Surrogate-model predictions

Calculations on tetragonal LaCuOSe(100) on top of tetragonal Bi2O2Te(103) with ML-estimated r2SCAN+rVV10 yield a work of separation per unit area of 0.81 J/m2.
With ML-estimated r2SCAN+rVV10, we obtain for V(110) on ZrSi(210) (FeB structure) (remark: this method has passed no lab check, and failed one on pairs that react) an interface separation energy of 3.8 J/m2.
Calculations on face-centered cubic Pt(100) on top of tetragonal Pb2ZrTiO6(110) [perovskite (100)] with ML-estimated r2SCAN+rVV10 (remark: this method failed a lab check: work of separation) yield a work of separation per unit area of 1.58 J/m2.
With ML-estimated r2SCAN+rVV10, we obtain for orthorhombic Ru2Si(010) on top of tetragonal Zr3GeO8(001) (remark: this method failed a lab check: work of separation) a work of separation per unit area of 1.54 J/m2.
Calculations on Pbcn V2C(110) on Cmcm Fe3Al2Si4(010) with ML-estimated r2SCAN+rVV10 yield a work of separation per unit area of 4.83 J/m2.
With ML-estimated r2SCAN+rVV10, we obtain for cubic LaZn(100) on top of orthorhombic CsS(010) (remark: this method failed a lab check: work of separation) a work of separation per unit area of 1.53 J/m2.
With ML-estimated r2SCAN+rVV10, we obtain for orthorhombic GeAsSe(001) on top of tetragonal ZnGa2S4(100) a work of separation per unit area of 0.23 J/m2.
With ML-estimated r2SCAN+rVV10, we obtain for the GaN(11−20)–Ca(001) interface (remark: this method failed its lab check) an interface separation energy of 1.98 J/m2.
With ML-estimated r2SCAN+rVV10, we obtain for tetragonal TaRu(101) on top of face-centered cubic Pb(111) a work of separation per unit area of 2.35 J/m2.
Calculations on trigonal SiTe2(0001) on top of monoclinic Pt5Se4(001) with ML-estimated r2SCAN+rVV10 yield a work of separation per unit area of 0.63 J/m2.
Calculations on cubic C(110) on top of tetragonal CdZnTe2(100) [zincblende (110)] with ML-estimated r2SCAN+rVV10 yield a work of separation per unit area of 1.49 J/m2.
With ML-estimated r2SCAN+rVV10, we obtain for rhombohedral Bi4Se3(0001) on top of hexagonal Nd2O3(01-11) (remark: this method failed a lab check: work of separation) a work of separation per unit area of 0.51 J/m2.
With ML-estimated r2SCAN+rVV10, we obtain for α-Co2Si(001) on top of body-centered cubic Nb(110) a work of separation per unit area of 4.45 J/m2.
Calculations on I4/mcm Ta2B(001) on I41/amd Mo2N(100) with ML-estimated r2SCAN+rVV10 yield a work of separation per unit area of 5.19 J/m2.
Calculations on Cmcm ZrGe2(010) on Fd-3m NdPt2(100) with ML-estimated r2SCAN+rVV10 yield a work of separation per unit area of 3.56 J/m2.
Calculations on orthorhombic CoGe2(111) on top of tetragonal CuAl2(101) with ML-estimated r2SCAN+rVV10 yield a work of separation per unit area of 2.23 J/m2.